| Compound | Space group | Functional | Shear modulus [GPa] |
|---|---|---|---|
| Na4Ag8WS10 | #12 | ML-HSE06 | 10 |